Surrogate-model predictions

| Compound | Symmetry | Case | Functional | Result |
|---|---|---|---|---|
| 2H-WSe2 | P63/mmc | Al on W's site next to F on Se's site | ML-estimated hybrid DFT (HSE06) | pair binding energy (EF = Ev + Eg/2, positive means attraction) 1.86 eV |
| c-Si | - | defect pair of Pd at a substitutional site and the C interstitial | ML-hybrid DFT (HSE06) | pair binding energy (n-type limit, EF = Ec, positive means attraction) 1.58 eV |
| rutile GeO2 | P42/mnm | vacancy of Ge next to interstitial K | estimated hybrid DFT (HSE06) | pair binding energy (p-type limit, EF = Ev, positive means attraction) 1.59 eV |
| m-HfO2 | - | defect pair of Sn incorporated on the Hf sublattice and the Ni interstitial | surrogate hybrid DFT (HSE06) | pair binding energy (neutral pair from neutral constituents, positive means attraction) 0.39 eV |
| C | Fd-3m | Cl on C's site next to N on C's site | ML-estimated hybrid DFT (HSE06) | pair binding energy (Cl_C× + N_C′ ⇌ (Cl_C-N_C)′, positive means attraction) 4.03 eV |
| α-quartz SiO2 | P3221 | Se on O's site next to interstitial Na | ML-hybrid DFT (HSE06) | pair binding energy (neutral pair from neutral constituents, positive means attraction) 0.51 eV |
| 4H-SiC | P6_3mc, no. 186 | defect pair of As incorporated on the C sublattice and a Si vacancy defect | ML-predicted hybrid DFT (HSE06) | pair binding energy (As_C• + Vac_Si′′′ ⇌ (As_C-Vac_Si)′′, positive means attraction) 3.88 eV |
| 2H-WS2 | - | defect pair of Fe incorporated on the W sublattice and N incorporated on the S sublattice | estimated hybrid DFT (HSE06) | pair binding energy (p-type limit, EF = Ev, positive means attraction) 0.1 eV |
| cuprite (Cu2O) | - | defect pair of Ba incorporated on the Cu sublattice and Ti incorporated on the Cu sublattice | ML-predicted hybrid DFT (HSE06) | pair binding energy (Ba_Cu• + Ti_Cu× ⇌ (Ba_Cu-Ti_Cu)•, positive means attraction) 0.26 eV |
| wurtzite ZnO | - | defect pair of Al incorporated on the Zn sublattice and C incorporated on the O sublattice | ML-predicted hybrid DFT (HSE06) | pair binding energy (Al_Zn• + C_O′ ⇌ (Al_Zn-C_O)×, positive means attraction) 0.72 eV |
| sinoite (Si2N2O) | - | defect pair of S incorporated on the O sublattice and an O vacancy defect | surrogate hybrid DFT (HSE06) | pair binding energy (S_O× + Vac_O′ ⇌ (S_O-Vac_O)′, positive means attraction) 0.5 eV |
| theta-Al2O3 | - | defect pair of Nb incorporated on the Al sublattice and Te incorporated on the O sublattice | ML-hybrid DFT (HSE06) | pair binding energy (Nb_Al× + Te_O× ⇌ (Nb_Al-Te_O)×, positive means attraction) 0.75 eV |
| c-In2O3 | - | defect pair of B incorporated on the In sublattice and W incorporated on the In sublattice | surrogate hybrid DFT (HSE06) | pair binding energy (B_In× + W_In••• ⇌ (B_In-W_In)•••, positive means attraction) 0.6 eV |
| zinc-blende GaP | F-43m | interstitial C next to interstitial Fe | ML-hybrid DFT (HSE06) | pair binding energy (C_i× + Fe_i• ⇌ (C_i-Fe_i)•, positive means attraction) 0.85 eV |
| c-BAs | - | defect pair of La incorporated on the B sublattice and O incorporated on the As sublattice | surrogate hybrid DFT (HSE06) | pair binding energy (La_B× + O_As× ⇌ (La_B-O_As)×, positive means attraction) 1.99 eV |
| monoclinic Ga2O3 | - | defect pair of the F interstitial and the H interstitial | ML-estimated hybrid DFT (HSE06) | pair binding energy (F_i′ + H_i• ⇌ (F_i-H_i)×, positive means attraction) 0.97 eV |